# Neural-network predictions (not simulated directly)

Within ML-r2SCAN, the (111) face of AlGa8Sc2 (P4/mmm) is found to have a surface energy per unit area of 0.8 J/m².

The (010) surface of Ca24Mg7MnO32 (C2/m) was studied in ML-r2SCAN, where its surface energy per unit area equals 0.9 J/m².

Al4NiSr (Pmma) was studied in ML-r2SCAN, where its shear modulus μ equals 51 GPa.

Within ML-r2SCAN, Ru3NiAs6P2 (P2/m) is found to have a formation energy from the elements of -0.4 eV per atom.

Within ML-r2SCAN+rVV10 with HSE06 band edges, single-layer phosphorene in contact with Ti3C2Cl2 (remark: this method failed a lab check) is found to have a ΦBn of 0.7 eV.

Within ML-r2SCAN, the (100) face of Zn12Cd4Se15 (I-43m) is found to have a surface energy per unit area of 0.6 J/m².

Be2Zr2LiBO8 (P2_1/c) was studied in ML-r2SCAN+U, where its ε(0) equals 14.

Within an ML model of a dielectric-dependent hybrid + spin-orbit coupling, a β-(AlxGa1−x)2O3 (x = 0.625)/β-AlxIn1−xGaO3 (x = 0.5) heterostructure on a (−201) β-In0.25Ga1.75O3 substrate (remark: this method failed a lab check) is found to have a valence band offset of β-Al1.25Ga0.75O3 with respect to β-Al0.5In0.5GaO3 of -0.5 eV.

Within ML-r2SCAN with HSE06 band edges, Al on Ge's site in Dy3InGeSe7 (P63) (remark: further charges may be stable; 4f levels left out) is found to have a (0/1-) defect level above the top of the valence band of 0.2 eV.

Within ML-LDA, a neutral nitrogen vacancy defect (Vac_N) in Zn6Mg6Lu5P3N18 (P2/m) (under nitrogen-rich conditions) is found to have an E_form of 2.5 eV.

Within ML-r2SCAN, PbBi6O10 (Ia-3) is found to have a mean linear CTE at 300 K of 12 10⁻⁶/K.

Fe2Al2Y3La3S14 (P6_3) (T = 300 K) was studied in ML-r2SCAN, where its lattice thermal conductivity without isotope scattering equals 0.8 W m⁻¹ K⁻¹.